Estimated by a model fitted to DFT

At the surrogate r²SCAN+rVV10 level, the Sn (110)/PdP2O6 (010) interface (remark: this method failed a lab check: work of separation) shows a work per unit area to separate the interface into two free surfaces of 0.68 J m-2.

According to surrogate r²SCAN+rVV10, the Al (110)/CdBr2 (0001) [4H polytype] interface (remark: this method failed a lab check: work of separation) has a work per unit area to separate the interface into two free surfaces of 0.25 J m-2.

At the surrogate r²SCAN+rVV10 level, the TaNi2 (001)/Nb (110) interface shows a work per unit area to separate the interface into two free surfaces of 4.52 J m-2.

According to surrogate r²SCAN+rVV10, the BeO (11-20)/GaF3 (0001) interface has a work per unit area to separate the interface into two free surfaces of 0.82 J m-2.

At the surrogate r²SCAN+rVV10 level, the NbTe4 (100)/Co2AlSi2 (11-20) interface shows a work per unit area to separate the interface into two free surfaces of 1.05 J m-2.

At the surrogate r²SCAN+rVV10 level, Ir (001) on a TiAl-ended Ti3AlN (111) substrate (remark: this method has passed no lab check, and failed one on pairs that react) shows a reversible work per unit area to separate the interface into two free surfaces of 6.53 J m-2.

According to surrogate r²SCAN+rVV10, the ScS (100)/VB (010) interface has a work per unit area to separate the interface into two free surfaces of 2.38 J m-2.

At the surrogate r²SCAN+rVV10 level, the CoGe2 (201)/Pd5B2 (100) interface shows a work per unit area to separate the interface into two free surfaces of 2.66 J m-2.

According to surrogate r²SCAN+rVV10, the BeSe (110)/CdUO4 (010) interface has a work per unit area to separate the interface into two free surfaces of 0.73 J m-2.

According to surrogate r²SCAN+rVV10, the In4Sn3O12 (01-1)/hexagonal MoTe2 (0001) interface has a work per unit area to separate the interface into two free surfaces of 0.53 J m-2.

At the surrogate r²SCAN+rVV10 level, the NbRuSb (110)/BaS (100) interface shows a work per unit area to separate the interface into two free surfaces of 0.9 J m-2.

At the surrogate r²SCAN+rVV10 level, Fm-3m Pb(110) on Pnma PtSi(011) shows a work per unit area to separate the interface into two free surfaces of 1.37 J m-2.

According to surrogate r²SCAN+rVV10, the AuSn (10-11)/SnF4 (001) interface (remark: this method failed a lab check: work of separation) has a work per unit area to separate the interface into two free surfaces of 0.41 J m-2.

According to surrogate r²SCAN+rVV10, P-6m2 TaN(10-10) on Pm-3m RuAl(100) has a work per unit area to separate the interface into two free surfaces of 4.68 J m-2.

According to surrogate r²SCAN+rVV10, R-3m KErS2(10-14) on Pm-3m BaSnO3(100) has a work per unit area to separate the interface into two free surfaces of 1.68 J m-2.

According to surrogate r²SCAN+rVV10, the Co2MnGe (110)/Sb2Se3 (100) interface (remark: this method failed a lab check: work of separation) has a work per unit area to separate the interface into two free surfaces of 1.68 J m-2.